Neural-network predictions:

[ML-r2SCAN and r2SCAN+rVV10] Ag2Be2SnS5 (silver beryllium tin sulfide) in #33: ion-clamped dielectric constant = 6.22
[ML-HSE06 + SOC] junction between GaSb and ZnSe grown on InP(001) (remark: this method failed a lab check): conduction-band edge of the second layer above that of the first layer = -0.33 eV